Machine-learning estimates, not calculations

When a hafnium-on-aluminum substitution paired with the sodium interstitial (Hf_Al–Naᵢ) in θ-Al₂O₃ is calculated with ML-estimated hybrid DFT (HSE06), the complex binding energy (Hf_Al⁻¹ + Naᵢ⁻¹ -> (Hf_Al–Naᵢ)⁻², isolated defects minus complex) is 0.83 eV.
We ran ML-predicted hybrid DFT (HSE06) on a zinc-on-zirconium substitution paired with the oxygen self-interstitial (Zn_Zr–Oᵢ) in monoclinic ZrO₂ and found that its complex binding energy (Zn_Zr⁰ + Oᵢ⁺² -> (Zn_Zr–Oᵢ)⁺², isolated defects minus complex) is 1.27 eV.
When a niobium substitutional paired with the cobalt interstitial (Nb_Si–Coᵢ) in Si-I is calculated with surrogate hybrid DFT (HSE06) (remark: shallow levels aren't counted), the (+1/0) charge transition level above the VBM is 0.82 eV.
We ran ML-hybrid DFT (HSE06) on a strontium-on-germanium substitution paired with a tellurium-on-oxygen substitution (Sr_Ge–Te_O) in alpha-quartz GeO₂ in P3₁21, no. 152 (remark: shallow levels aren't counted) and found that its (+3/+2) charge transition level above the VBM is 1.06 eV.